Surrogate-model predictions (not first-principles results)

We ran ML-r2SCAN+rVV10 on the osmium(10-10)–monolayer antimonene interface and found that its work of adhesion W_adh for rigid separation is 3.14 J m-2.
We ran ML-r2SCAN+rVV10 on monolayer BiOI on Ag(100) and found that its work of adhesion W_adh for rigid separation is 0.50 J m-2.